These calculated values have been blurred a little, so none is exact

Zr atom at an interstitial site in the 0 charge state in bulk 2H-MoS2 was studied in approximate HSE06 (remark: In r2SCAN a form with the displaced host atom further from the guest, or the host further rearranged, lies up to 0.3 eV below the lowest compact form), where its migration barrier (within the (0 0 1) plane) equals 1.55 eV.
Within approximate HSE06, a complex of substitutional La on the Zr site and the W-on-Hf substitution at nearest-neighbour separation in HfZrO4 [Pc] (an ordered alloy) (remark: some electrons of La_Zr–W_Hf(-5) may be the host's own; La_Zr–W_Hf(-5) may not be converged; some electrons of W_Hf(-4) may be the host's own) is found to have a binding energy (positive if they attract) (La_Zr(-1) + W_Hf(-4) → La_Zr–W_Hf(-5)) of -0.17 eV.
An interstitial H atom and F substituting for N side by side in wurtzite GaN [P63mc] was studied in approximate HSE06, where its binding energy for F_N(0) + H_i(+1) → F_N–H_i(+1) equals 2.41 eV.
Within approximate HSE06, a complex of N at an O site and Ta at a Hf site in HfO2 [Pca21] (remark: some electrons of N_O–Ta_Hf(-5) may be the host's own; N_O–Ta_Hf(-5) may not be converged; some electrons of N_O–Ta_Hf(-6) may be the host's own; N_O–Ta_Hf(-6) may not be converged) is found to have a transition level above valence band (-5/-6) of 5.96 eV.
Within approximate HSE06, the nearest-neighbour configuration of the O vacancy and a vacancy left by a missing Zr atom in zircon-type ZrSiO4 (remark: v_O–v_Zr(-4) may not be converged; v_Zr(-4) may not be converged) is found to have an energy gain upon v_O(0) + v_Zr(-4) → v_O–v_Zr(-4) of 1.2 eV.
The nearest-neighbour pair of the F-on-O substitution and the Zn monovacancy in wurtzite ZnO [P63mc] was studied in approximate HSE06, where its binding energy (positive if they attract) (between neutral defects) equals 2.97 eV.
Within approximate HSE06, the Be_B-Be_B pair in h-BN [P63/mmc] is found to have an energy gain upon Be_B(0) + Be_B(0) → Be_B–Be_B(0) of 0.67 eV.
Sb on Si's site next to Sb on Si's site in diamond cubic Si [Fd-3m] was studied in approximate HSE06, where its complex binding energy for total charge 0 equals -0.26 eV.